Surrogate-model predictions

surrogate HSE06 run on monoclinic ZrO₂, Si incorporated on the O sublattice adjacent to Na in an interstitial position finished: pairing energy for (Si_O-Naᵢ) (q = +7) from Si_O (q = +6) + Naᵢ (q = +1) (positive if bound) = -0.6 eV
estimated HSE06 run on m-HfO₂, Lu incorporated on the Hf sublattice adjacent to a native O interstitial (remark: shallow levels aren't counted) finished: (2+/+) charge transition level above the VBM = 0.26 eV
surrogate r²SCAN run on θ-Al₂O₃ in C2/m, Zr hopping between interstitial positions, q=0 finished: migration barrier = 0.91 eV
surrogate r²SCAN run on 3C-SiC in F-43m, Mn hopping between interstitial positions, q=0 finished: migration barrier = 1.93 eV
estimated HSE06 run on alpha-quartz SiO2 in P3221, Nb on Si's site next to interstitial O finished: pairing energy for (Nb_Si-Oᵢ) (q = -3) from Nb_Si (q = -1) + Oᵢ (q = -2) (positive if bound) = -0.32 eV
estimated HSE06 run on wurtzite GaN in P63mc, F on N's site next to P on Ga's site (remark: shallow levels aren't counted) finished: (2+/0) charge transition level above the VBM = 2.76 eV
ML-predicted HSE06 run on HfZrO₄ in Pc, Cu incorporated on the Hf sublattice adjacent to Sb incorporated on the Zr sublattice, an ordered alloy finished: pairing energy for (Cu_Hf-Sb_Zr) (q = 0) from Cu_Hf (q = -1) + Sb_Zr (q = +1) (positive if bound) = 0.48 eV